Neural-network predictions for possibly hypothetical materials (not first-principles results)

ML-r²SCAN gives amorphous Sb57Y24La19 oxide (remark: a learned potential made the glass) a formation energy of -2.5 eV/atom.

ML-r²SCAN predicts that Sr3Ga3N5 (space group P-1) (at 300 K) has an isotopically pure lattice thermal conductivity of 4 W/(m K).

ML-r2SCAN+rVV10 with HSE06 band edges gives a Se vacancy defect (Vac(Se)) in triclinic BaRa2SrSe4 (barium radium strontium selenide) (space group P-1, No. 2) (at the defect's most favorable μ limit) (remark: further charges may be stable) a formation energy with Fermi level in mid gap of -0.8 eV.

ML-HSE predicts that NaGeB3 (space group Pa-3) has a formation energy of 0.0 eV per atom.

ML-r²SCAN gives YInN (space group P4/nmm) a bulk modulus of 91 GPa.

an ML model of a dielectric-dependent hybrid + spin-orbit coupling predicts that the BaSnO3/BiInO3 heterojunction, strained to BaZrO3 (001) (remark: this method failed a lab check) has a hole barrier from the first layer into the second of -1.0 eV.

ML-r2SCAN+rVV10 predicts that the PdSi (011)/Th (100) interface (remark: this method failed a lab check) has a work of separation of 3.1 J/m².

ML-DD-r2SCANH with spin-orbit coupling predicts that Au6TeO12 (space group R-3) has an estimated band gap of 2.1 eV.

ML-HSE06 + spin-orbit coupling predicts that AlAs0.6875P0.3125/AlSb on Al0.25Ga0.75Sb(001) (remark: this method failed a lab check) has a hole barrier from the first layer into the second of -0.4 eV.

an ML model of the study of adsorption in HSE06 (starting from r2SCAN's structures) gives the (1 0 0) surface of cubic ScTh3Si4 (scandium thorium silicide) (space group Pm-3m, No. 221) an adsorption energy of N by HSE06 of -1.3 eV.

ML-HSE predicts that F substituting for O (F(O)) in trigonal Ca2MgO3 (calcium magnesium oxide) (space group P-3m1, No. 164) (remark: further charges may be stable) has a transition level above valence band (0/-1) of 5.7 eV.

ML-r²SCAN gives PdSn3 on InAs(110) an interface energy of 0.5 J/m².

ML-r²SCAN gives Ba5AuO (space group C2/c) a phonon-limited resistivity at 300 K of 94 μΩ cm.

ML-r²SCAN gives the W(B) alloy at 900 K a free energy of segregation to grain boundaries of -3.4 eV.

ML-r2SCAN with hybrid band edges gives an a-Ba0.7Ta0.3O1.45/4H-SiC gate stack (remark: a learned potential made the glass; this method failed a lab check) an electron barrier of 0.0 eV.

ML-r²SCAN gives monoclinic La-Pd-Sn compound La2PdSn2 (space group C2/m, No. 12) a formation energy of -0.9 eV per atom.

ML-r2SCAN+rVV10 gives CdGa2Te4 (space group Pm) a shear modulus of 16 GPa.

ML-r2SCAN+rVV10 with HSE06 band edges predicts that the cubic PbTiO3 (100)/monoclinic Ga2O3 (100) heterointerface has a valence offset (film less substrate) of 1.2 eV.

ML-r2SCAN+U predicts that monoclinic TiOF (space group C2/m, No. 12) (remark: without LO-TO splitting) has a highest zone-center phonon of 663 cm⁻¹.

ML-r²SCAN predicts that tetragonal PaLi3Cl4F4 (space group I4/mmm, No. 139) has a bulk modulus of 34 GPa.

ML-PBE0 gives Ca3Al2O6 (space group I4/mmm) an electronic permittivity of 3.2.

ML-r²SCAN predicts that triclinic Pb2VO8Se2Br (space group P1, No. 1) has an electron effective mass of 4 electron masses.

ML-r²SCAN gives hexagonal K3SrSi8 (potassium strontium silicide) (space group P6/mmm, No. 191) a mean linear thermal expansion at 300 K of 18 ppm/K.

ML-r2SCAN, quasi-harmonic to first order predicts that monoclinic Nb2Se3 (niobium selenide) (space group Cc, No. 9) has a mean linear thermal expansion at 300 K by r2SCAN of 9 10⁻⁶/K.

ML-r2SCAN+U gives the (103) surface of GeGa2O4 (space group I-4m2) (from the bulk band edges) an ionization energy of 6.4 eV.

ML-r²SCAN gives the (1 1 0) surface of monoclinic Sr6Pt5O11 (strontium platinum oxide) (space group C2/m, No. 12) a surface energy of 1.0 J/m².

ML-r²SCAN predicts that the crystalline Ti3YN4/a-HfO2 interface, interfacial oxygen 2 nm⁻² (remark: a learned potential made the glass) has a unrelaxed work of separation of 3.4 J/m².

ML-r²SCAN predicts that amorphous Zn64Ge18Hf18 oxide (remark: a learned potential made the glass) has a static dielectric constant of 13.

ML-r2SCAN with HSE06 band edges predicts that Cl substituting for O (Cl(O)) in tetragonal BaMo4O16P2 (space group I-42m, No. 121) (remark: further charges may be stable) has a transition level above valence band (+1/0) of 1.1 eV.

ML-r2SCAN with HSE06 band edges predicts that a H interstitial (H(i)) in orthorhombic SiO2 (space group C2221, No. 20) (at the defect's most favorable μ limit) (remark: further charges may be stable) has a formation energy with Fermi level in mid gap of 1.9 eV.

ML-r²SCAN gives the Au(Ba) alloy at 450 K a free energy of segregation to grain boundaries of -1.7 eV.

ML-r2SCAN with HSE06 band edges predicts that an O vacancy defect (Vac(O)) in rhombohedral Pb2Sn3Zr6Hf2O21 (space group R-3, No. 148) (remark: further charges may be stable) has a transition level above valence band (+1/0) of 2.0 eV.